Values estimated by a neural network for possibly hypothetical materials:

ML-PBEsol+SOC gives AgGa (P213) a resistivity at 300 K of 20 μΩ cm.
ML-r2SCAN gives SnV2O7 (Pa-3) an electronic permittivity of 3.5.
ML-r2SCAN gives MgAl2Si34C36 (Cm) a bulk modulus of 222 GPa.
ML-r2SCAN+rVV10 with HSE06 band edges gives a trigonal BaSb2O6(10-12)/tetragonal Ba3TiS5(001) stack a valence offset (film less substrate) of -3.4 eV.
ML-r2SCAN+rVV10 gives amorphous silicon boron aluminum oxynitride (Si0.69B0.25Al0.06O1.411N0.289) (remark: a learned potential made the glass) a Young's modulus of 75 GPa.
ML-r2SCAN+U gives AlAuO3 (C2/m) a hole mass of 1.9 m_e.
an ML model of the study of adsorption in HSE06 (starting from r2SCAN's structures) gives a (110)-oriented surface of MgP4Te (Pmn21) an adsorption energy of O by HSE06 of -0.1 eV.
ML-HSE06+SOC gives InP/In0.75Al0.25As0.125P0.875 on GaP(001) (remark: this method failed a lab check) an electron barrier from the first layer into the second of 0.2 eV.
ML-r2SCAN with HSE06 band edges predicts that S incorporated on the N sublattice (S_N) in Ba2Si5N8 (Pmn21) (growth conditions giving the lowest defect formation energy) (remark: further charges may be stable) has a formation energy with Fermi level in mid gap of 3.2 eV.
ML-r2SCAN predicts that Zn15PtSn8O32 (C2/m) has a predicted band gap of 0.3 eV.
ML-r2SCAN, from the Fermi surface gives Ba2Ag5Al5 (Amm2) a mean plasma frequency of 2.7 eV.
ML-r2SCAN+rVV10 predicts that a (100)-oriented surface of Sr2YGaS5 (Cmc21) (from the bulk band edges) has an ionization potential of 5.4 eV.
ML-r2SCAN+rVV10 gives a (101)-oriented surface of SrIn2Sb6As3 (I4/mmm) a work function of 4.4 eV.
ML-r2SCAN+rVV10 predicts that monolayer SnSe on Mo(111) has a unrelaxed work of separation of 3.8 J/m².
ML-r2SCAN+rVV10 with HSE06 band edges predicts that Fm-3m TiC(100) on Pnma LaLuO3(111) (remark: this method failed a lab check) has an electron barrier of 3.8 eV.
ML-r2SCAN predicts that a neutral Se vacancy (V_Se) in BiOSe (I4/mmm) (Se-rich conditions) has a formation energy of 0.5 eV.